A fitted model's guesses

| compound | symmetry | theory | remark | result |
|---|---|---|---|---|
| Zn0.375Cd0.625Se/AlSb on InP(001) | - | ML-HSE06 with spin–orbit coupling | this method failed a lab check | conduction band step from Zn$_{0.375}$Cd$_{0.625}$Se to AlSb 0.86 eV |
| (100) As$_4$GaSr$_2$Ta surface | I$\bar{4}$, #82 | ML-DFT-r2SCAN | - | VBM depth below vacuum 4.65 eV |
| Ba$_2$SnO$_4$(001) [I4/mmm]/CoF$_2$(100) [P4$_2$/mnm] heterojunction | - | ML-r2SCAN+rVV10 with HSE06 band edges | - | valence band step from CoF$_2$ to Ba$_2$SnO$_4$ 1.88 eV |
| FeGd$_2$P$_{14}$ | Immm, #71 | ML-DFT-r2SCAN | - | rigidity modulus 58 GPa |